Values estimated by a neural network.

Gd6GaCl10 in P-1 | ML-HSE06 hybrid DFT | birefringence 0.472
LaY2Ag in P4mm | ML-r2SCAN meta-GGA | interband ε2 (3 eV) 8.4
amorphous 88.9TiO2-10.1BaO-1Ga2O3 (mol%) | ML-r²SCAN with HSE06's shift (remark: a learned potential made the glass; this method failed a lab check) | refractive index at 633 nm 2.321
Mg4Zn6Sn10Bi5 in P4/mbm | ML-r2SCAN meta-GGA | cohesive energy with spin-orbit coupling 2.16 eV/atom
Ca2VN3 in C2/c, interstitial vanadium, at the defect's most favorable μ limit | ML-r²SCAN with HSE06 band edges (remark: further charges may be stable) | formation energy with Fermi level at valence band top (charge +2) -0.72 eV
TiCu4Nb in P-3m1 | ML-r2SCAN meta-GGA | formation energy with spin-orbit coupling -0.06 eV/atom
Mg2Pd4Cu2B in I4/mmm | ML-r2SCAN meta-GGA | size of the spin polarisation at Fermi level 3.2 %
NaLaCr2O8 in I-4m2 | ML-r2SCAN meta-GGA | volume 14.6 Å³/atom
MoO2(SeO4) in P21/c | ML-r²SCAN shifted to the HSE06 gap with spin–orbit coupling | efficiency of an ideal solar cell 0.5 μm thick by direct absorption 0.7 %
BaSr2Ga2Sb4 in P-1 | ML-r²SCAN+rVV10 | longitudinal sound speed 3.33 km/s
PdSnF4 in P-1 | ML-r²SCAN+U shifted to the HSE06 gap | onset of direct absorption at 10 per μm 3.30 eV
Sc2Mn4Cd5Co3 in Cmmm | ML-r2SCAN meta-GGA | resistivity times mean free path along best axis 15.5 ×10⁻¹⁶ Ω m²